## Ba2GaSi3 in Fmmm, No. 69
ML-r²SCAN results
bulk modulus B: 55 GPa

## OsNb on amorphous Al2O3
ML-r²SCAN results
remark: a learned potential made the glass; this method failed a lab check
effective work function: 3.97 eV

## Ac2CoO6 in P212121, No. 19, (100)-oriented surface
ML-r²SCAN results
ionization potential: 5.17 eV

## Ba0.5Ca0.5HfO3/LaAlO3 heterostructure on PrScO3(001)
an ML model of a dielectric-dependent hybrid with spin–orbit coupling results
remark: this method failed a lab check
conduction band step from Ba0.5Ca0.5HfO3 to LaAlO3: -0.28 eV

## germanium-silicon-selenium glass (18 at.% Ge, 47 at.% Si and 35 at.% Se)
ML-r2SCAN+rVV10 results
remark: a learned potential made the glass
per-atom formation energy: -0.07 eV per atom

## Mn15Rh2Ti3 in R3, No. 146
ML-r²SCAN results
bulk modulus B: 86 GPa

## Ti-Ta-Nb-O glass (cation ratio Ti:Ta:Nb = 49:26:25)
ML-r2SCAN+rVV10 results
remark: a learned potential made the glass
E: 97 GPa

## Ge3SSe2 in C2/c, No. 15
ML-r2SCAN+rVV10 results
enthalpy of formation: -0.17 eV per atom

## AlLaPt2 in R-3m, No. 166, (01-18)-oriented surface
ML-GGA-PBEsol results
workfunction: 3.63 eV

## vanadium metal in I4/mmm, No. 139, isolated Ni impurity
ML-r²SCAN results
enthalpy of solution from the pure element: -0.46 eV

## β-Al1.25In0.25Ga0.5O3/β-Al0.75In0.25GaO3 on β-Ga2O3(−201)
an ML model of a dielectric-dependent hybrid with spin–orbit coupling results
remark: this method failed a lab check
conduction band step from β-Al1.25In0.25Ga0.5O3 to β-Al0.75In0.25GaO3: -0.25 eV

## C20Ca3Li in Pmmm, No. 47, (112)-oriented surface
ML-GGA-PBEsol results
workfunction: 3.24 eV

## CaGeO4 in Pmma, No. 51
ML-r²SCAN results
m_e*: 0.74 m_e

## (Te0.5Ge0.28Si0.22)O2 glass
ML-r²SCAN results
remark: a learned potential made the glass
ε(0): 11.5

## a-Al0.7Ca0.3O1.35 in contact with GaN
ML-r2SCAN with hybrid band edges results
remark: a learned potential made the glass; this method failed a lab check
conduction band offset (CBO, Al0.7Ca0.3O1.35 relative to GaN): 2.23 eV

## C2HfTi in R-3m, No. 166, (0001)-oriented surface
ML-r²SCAN results
*H2O adsorption energy ΔE from r2SCAN: -1.35 eV